ML-DFT (r2SCAN) gives PdIn on ZnO(000-1) an interfacial energy γ of 1.12 J m-2.
ML-HSE06 on a learned potential's paths gives Ru vacancy diffusion in MgRuO4 (P2/c) (ion charge: 2, path: the easiest) a migration energy of 2.11 eV.
ML-r2SCAN+rVV10 predicts that C25H27N3O4 (P1) has an electron effective mass m* of 9.2 m_e.
ML-r2SCAN with HSE06's shift gives La0.39Si0.35B0.26O0.67N0.67 glass (remark: a learned potential made the glass; this method failed a lab check) a predicted E_Tauc of 4.04 eV.
ML-DFT (r2SCAN) predicts that TaGe2 on Cd2SeTe(001) has an interfacial energy γ of 1.17 J m-2.
ML-DFT (r2SCAN) gives Sc3Sb2Se5 (I-43m) (at 300 K) a phonon thermal conductivity of the isotopically pure crystal of 1.80 W m⁻¹ K⁻¹.
ML-hybrid DFT (HSE06) gives Te17Se83 glass (remark: a learned potential made the glass) a predicted band gap E_g excluding band-tail states of 1.80 eV.
ML-hybrid DFT (HSE06) predicts that Ba2CaRe2N6 (C2/m) has a predicted VBM–CBM gap of 2.85 eV.
ML-DFT (r2SCAN) gives TlCuTe2N2 (R3) a high-frequency relative permittivity of 10.5.
ML-DFT (r2SCAN) gives Te and V on each other's sites in V3Te2 (Aem2) (charge: 0) a site-exchange energy for two neighboring atoms of 4.01 eV.
ML-DFT (r2SCAN) predicts that C6H6KLiO7 (223) (P-1) has an E_ads(F) from r2SCAN of 0.84 eV.
ML-DFT (r2SCAN) predicts that Y3AmGe3 (R3c) has a plasma energy ħω_p of 1.11 eV.
ML-HSE06 with spin–orbit coupling predicts that the interface of GaP0.1875As0.8125 with Ga0.625Al0.375P grown on Si(110) (remark: this method failed a lab check) has a ΔE_c (Al0.375Ga0.625P relative to GaAs0.8125P0.1875) of -0.04 eV.
ML-hybrid DFT (HSE06) predicts that Mg3Sc3Sn2Bi3Se26 (P63/m) has a predicted VBM–CBM gap of 1.32 eV.
ML-r2SCAN+rVV10 predicts that Sb27Te30S43 glass (remark: a learned potential made the glass) has a Young's modulus of elasticity of 20.5 GPa.
ML-r2SCAN+rVV10 gives CsCePdS3 (100) (P21/m) a vacuum work function of 2.44 eV.